Estimated by a model fitted to DFT

hexagonal La(0001)/tetragonal Cu2ZnGeSe4(101) stack
functional: ML-estimated r2SCAN+rVV10
remark: this method failed a lab check: work of separation
work of separation per unit area: 2.59 J/m2

tetragonal Pt3Ge(101)/fluorite-type NiSi2(111) stack
functional: ML-estimated r2SCAN+rVV10
work of separation per unit area: 3.19 J/m2